Formula	Symmetry	Method	Result
Sc4SnPbO10	Amm2	ML-r²SCAN, quasi-harmonic to first order	r2SCAN-calculated average linear thermal expansivity at room temperature 5 10⁻⁶/K
Al3Ni11S30	R3m	ML-DFT-r2SCAN	average linear thermal expansion coefficient at room temperature 10 10⁻⁶/K
Nb1 S1 Sb2 Th1 Y1	P4/mbm	ML-r²SCAN, quasi-harmonic to first order	r2SCAN-calculated average linear thermal expansivity at room temperature 10 10⁻⁶/K
O1 Rb2	Fm-3m	ML-r²SCAN, quasi-harmonic to first order	r2SCAN-calculated average linear thermal expansivity at room temperature 27 10⁻⁶/K
Ga2 Mg1 O4	Pnma	ML-DFT-r2SCAN	average linear thermal expansion coefficient at room temperature 11 10⁻⁶/K
Ce1 Fe1 O8 P2	P-3	ML-r²SCAN, quasi-harmonic to first order	r2SCAN-calculated average linear thermal expansivity at room temperature 11 10⁻⁶/K
B2 Co2 Sr1	I4/mmm	ML-DFT-r2SCAN	average linear thermal expansion coefficient at room temperature 9 10⁻⁶/K
Mn3Fe2Ge7	P3m1	ML-DFT-r2SCAN	average linear thermal expansion coefficient at room temperature 17 10⁻⁶/K
Mg3 O5 Sr2	Cmcm	ML-DFT-r2SCAN	average linear thermal expansion coefficient at room temperature 12 10⁻⁶/K
Ge2 O5 Sr1	Pnma	ML-DFT-r2SCAN	average linear thermal expansion coefficient at room temperature 9 10⁻⁶/K
Ca3 Co8 Sn8 Sr1	I4mm	ML-DFT-r2SCAN	average linear thermal expansion coefficient at room temperature 15 10⁻⁶/K
Ba2MgTeO6	P21/c	ML-r²SCAN, quasi-harmonic to first order	r2SCAN-calculated average linear thermal expansivity at room temperature 11 10⁻⁶/K
Ge1 Mn3	P-4	ML-r²SCAN, quasi-harmonic to first order	r2SCAN-calculated average linear thermal expansivity at room temperature 18 10⁻⁶/K
Au1 Ba1	P6_3/m	ML-DFT-r2SCAN	average linear thermal expansion coefficient at room temperature 18 10⁻⁶/K
LiCo3	Cmmm	ML-DFT-r2SCAN	average linear thermal expansion coefficient at room temperature 16 10⁻⁶/K
Y3Zn3Si	Imm2	ML-r²SCAN, quasi-harmonic to first order	r2SCAN-calculated average linear thermal expansivity at room temperature 12 10⁻⁶/K